Rough figures, taken from calculations and perturbed at random

When substitutional Ti on the Hf site neighboring the O self-interstitial in monoclinic HfO2 is calculated with approximate HSE06 hybrid DFT, the binding energy of the complex for Ti_Hf^0 + O_i^2- ⇌ (Ti_Hf–O_i)^2- (energy released on pairing) is 0.38 eV.

We ran approximate HSE06 hybrid DFT on Cd on Ga's site next to S on P's site in zinc-blende GaP (space group F-43m) and found that its binding energy of the complex for neutral defects (energy released on pairing) is 3.46 eV.

When substitutional Al neighboring substitutional S in Ge is calculated with approximate HSE06 hybrid DFT, the binding energy of the complex for Al_Ge^- + S_Ge^0 ⇌ (Al_Ge–S_Ge)^- (energy released on pairing) is 0.93 eV.

We ran approximate HSE06 hybrid DFT on substitutional Mg on the Hf site neighboring substitutional Ta on the Hf site in ZrHfO4 (space group Pc) (ordered alloy phase) (remark: the host may rearrange around Mg_Hf(0)) and found that its binding energy of the complex for neutral defects (energy released on pairing) is 3.52 eV.

When substitutional Li on the Ga site neighboring substitutional Mg on the Ga site in GaN is calculated with approximate HSE06 hybrid DFT, the binding energy of the complex for Li_Ga^2- + Mg_Ga^- ⇌ (Li_Ga–Mg_Ga)^3- (energy released on pairing) is -1.23 eV.

When substitutional Al neighboring substitutional Sn in C (space group Fd-3m) is calculated with approximate HSE06 hybrid DFT, the binding energy of the complex for E_F at the CBM (energy released on pairing) is -1.94 eV.

When substitutional Re on the W site neighboring interstitial H in 2H-WS2 is calculated with approximate HSE06 hybrid DFT (remark: the donor level of Re_W is probably too deep), the binding energy of the complex for E_F at midgap (energy released on pairing) is 0.6 eV.

When O on Se's site next to Ta on W's site in 2H-WSe2 (space group P63/mmc) is calculated with approximate HSE06 hybrid DFT, the binding energy of the complex for E_F at the VBM (energy released on pairing) is 0.27 eV.

When substitutional As on the Te site neighboring substitutional Ga on the Cd site in CdTe is calculated with approximate HSE06 hybrid DFT (remark: the host may rearrange around As_Te(+1)), the binding energy of the complex for E_F at the VBM (energy released on pairing) is 0.53 eV.

When substitutional C on the N site neighboring substitutional Si on the Al site in AlN is calculated with approximate HSE06 hybrid DFT (remark: C_N(+5) may not be converged), the binding energy of the complex for E_F at the VBM (energy released on pairing) is -1.16 eV.

We ran approximate HSE06 hybrid DFT on B on Si's site next to vanadium (V, which isn't a vacancy) on Si's site in 4H-SiC (space group P63mc) and found that its binding energy of the complex for neutral defects (energy released on pairing) is 1.56 eV.

When substitutional Si on the Y site neighboring interstitial H in cubic Y2O3 (space group Ia-3) is calculated with approximate HSE06 hybrid DFT (remark: Si_Y–H_i(-2) has rearranged away from the named sites; some electrons of Si_Y(-2) may be the host's own), the binding energy of the complex for E_F at the CBM (energy released on pairing) is -0.48 eV.

We ran approximate HSE06 hybrid DFT on substitutional Ti on the Si site neighboring a N vacancy in beta-Si3N4 (space group P63/m) and found that its binding energy of the complex for neutral defects (energy released on pairing) is 2 eV.

When substitutional Bi neighboring interstitial O in Si is calculated with approximate HSE06 hybrid DFT, the binding energy of the complex for E_F at midgap (energy released on pairing) is 0.36 eV.

When substitutional Na on the Sn site neighboring substitutional Y on the Sn site in alpha-SnO (space group P4/nmm) is calculated with approximate HSE06 hybrid DFT, the binding energy of the complex for Na_Sn^- + Y_Sn^+ ⇌ (Na_Sn–Y_Sn)^0 (energy released on pairing) is 0.41 eV.

We ran approximate HSE06 hybrid DFT on substitutional P on the Si site neighboring substitutional Y on the Hf site in hafnon (HfSiO4) (remark: some electrons of P_Si–Y_Hf(-4) may be the host's own; P_Si–Y_Hf(-4) may not be converged; some electrons of P_Si(-5) may be the host's own; P_Si(-5) may not be converged) and found that its binding energy of the complex for E_F at the CBM (energy released on pairing) is -1.22 eV.

When substitutional Hf on the La site neighboring a La vacancy in hexagonal La2O3 (space group P-3m1) is calculated with approximate HSE06 hybrid DFT (remark: a level of Hf_La(0) may be missing), the binding energy of the complex for Hf_La^0 + V_La^3- ⇌ (Hf_La–V_La)^3- (energy released on pairing) is 0.18 eV.

We ran approximate HSE06 hybrid DFT on substitutional La on the Sr site neighboring a Sr vacancy in antiferrodistortive TiSrO3 (remark: sensitive to the host's soft mode; the perfect host can distort, which the reference lacks) and found that its binding energy of the complex for E_F at the CBM (energy released on pairing) is -0.52 eV.

When substitutional Hf on the Al site neighboring substitutional N on the O site in theta-Al2O3 is calculated with approximate HSE06 hybrid DFT (remark: the host may rearrange around Hf_Al–N_O(+3)), the binding energy of the complex for E_F at the VBM (energy released on pairing) is -1.65 eV.

We ran approximate HSE06 hybrid DFT on substitutional Ge on the Ga site neighboring an O vacancy in β-Ga2O3 (space group C2/m) and found that its binding energy of the complex for Ge_Ga^+ + V_O^0 ⇌ (Ge_Ga–V_O)^+ (energy released on pairing) is 0.73 eV.

We ran approximate HSE06 hybrid DFT on substitutional S on the N site neighboring a B vacancy in BN (space group F-43m) and found that its binding energy of the complex for S_N^+ + V_B^0 ⇌ (S_N–V_B)^+ (energy released on pairing) is 2.57 eV.

When substitutional C on the Si site neighboring interstitial Na in α-quartz SiO2 (space group P3221) is calculated with approximate HSE06 hybrid DFT (remark: C_Si–Na_i can rearrange into a lower defect), the binding energy of the complex for neutral defects (energy released on pairing) is 1.79 eV.

When substitutional N on the P site neighboring interstitial H in InP is calculated with approximate HSE06 hybrid DFT, the binding energy of the complex for E_F at the VBM (energy released on pairing) is 1.1 eV.

When an O vacancy neighboring an O vacancy in rhombohedral AlLaO3 is calculated with approximate HSE06 hybrid DFT, the binding energy of the complex for neutral defects (energy released on pairing) is 0.11 eV.